Estimates, from a fitted model

# ML-estimated melting temperature T_m [K]
Pb0.3Sn0.7S0.92 | 1033
EuCdSiS<sub>4</sub> | 1343
IrVSi | 2064
Ru<sub>2</sub>In<sub>3</sub> | 1392
SiAu | 958
GdK<sub>3</sub>I<sub>6</sub> | 859
CrKICl<sub>3</sub> | 728